The following values are all machine-learning estimates of the named functional's results, rather than calculations or measurements. Some random noise has been added.

The ML-estimated r2SCAN+rVV10 data give the interfacial work of separation for the Pt3Sn(111)-on-O-ended PdCoO2(0001) interface carrying Mn at a coverage of 0.42 ML (remark: this method has passed no lab check, and failed one on pairs that react) as about 2.3 J/m2.
At the ML-estimated r2SCAN+rVV10 level, the work of separation for the interface between W(110) and Ti5Si3(10-10) containing 12.5 atoms/nm² of Cl (remark: this method has passed no lab check, and failed one on pairs that react) is 2.3 J/m2.
If you need the relaxed adhesion energy (work per area to split the interface, minimized over which surface keeps the impurity) for Au(111) on YOF(0001) with a sheet density of 1.0e15 C atoms per cm² trapped beneath the film (remark: this method failed a lab check: a work of adhesion's change between two substrates), ML-estimated r2SCAN+rVV10 gives 0.58 J/m2.
The entry for the interface between In(101) and tetragonal zirconia-structured ZrO2(101) containing H impurities at 8.8e14 cm⁻² (remark: not checked against measurements) records the ML-estimated r2SCAN meta-GGA separation energy per unit area (after relaxation, impurity kept on the side that minimizes the energy) as 0.10 J/m2.
In this work, the relaxed work of separation (impurity left on the energetically preferred surface) for In(101) deposited over B at 0.55 monolayer coverage on N-ended Ta2N(-12-11) (remark: this method has passed no lab check, and failed one on pairs that react) at the ML-estimated r2SCAN+rVV10 level is 1.8 J/m2.
Checked the ML-estimated r2SCAN meta-GGA work of separation (relaxed separated slabs minus the joined interface, per unit area, with the impurity on its preferred side) for Sn(100) on Mo2B(101) with 0.58 ML of Mn between them (remark: not checked against measurements) and got 2.6 J/m2.
The value we adopt for the ML-estimated r2SCAN meta-GGA relaxed film-substrate work of separation of an interface holding F at a dose of 5.0e14 cm^-2 between Ni(111) and baddeleyite-structured ZrO2(001) (remark: not checked against measurements) is 1.7 J/m2.
Estimated relaxed work of separation (impurity left on the energetically preferred surface) for Ru(0001) on ε-TaN-structured TaN(11-20) with 1.3e15 Cl atoms per square centimetre trapped beneath the film (remark: this method has passed no lab check, and failed one on pairs that react) (ML-estimated r2SCAN+rVV10): 1.5 J/m2.
Turning to NiAl(110) bonded to WB(112) with Cl at a coverage of 2/3 ML in between (remark: not checked against measurements), the ML-estimated r2SCAN meta-GGA work of adhesion (energy per area to part the interface into relaxed surfaces, leaving the impurity where the energy is lower) amounts to about 0.6 J/m2.
This section concerns an overlayer of Cd(0001) on TiO2-ended BaTiO3(001) with 3.2 atoms/nm² of O at the buried interface (remark: not checked against measurements), whose work of separation in ML-estimated r2SCAN meta-GGA is about 0.4 J/m2.
Our ML-estimated r2SCAN+rVV10 estimate of the impurity-modified work of separation for the Ag(111)/OsB2(210) interface with 0.89 ML of P (remark: this method has passed no lab check, and failed one on pairs that react) is 1.02 J/m2.
We report the ML-estimated r2SCAN meta-GGA work of adhesion (energy per area to part the interface into relaxed surfaces, leaving the impurity where the energy is lower) for Sn(100) in contact with Mo2B(101) across an interface containing Mn impurities at 1.2e15 cm⁻² (remark: not checked against measurements) as about 3.0 J/m2.
For a system consisting of a layer of CoAl(110) on a substrate of Mo-ended Mo3Si(001) with an amount of Cl equivalent to 0.21 ML sandwiched between them (remark: this method has passed no lab check, and failed one on pairs that react), the ML-estimated r2SCAN+rVV10 separation energy per unit area (after relaxation, impurity kept on the side that minimizes the energy) is 1.4 J/m2.
Here the work of separation for Ni(001) deposited over an amount of C equivalent to 0.47 ML on tetragonal zirconia-structured HfO2(101) (remark: this method failed a lab check: a work of adhesion's change between two substrates) is given by ML-estimated r2SCAN+rVV10 as 1.0 J/m2.
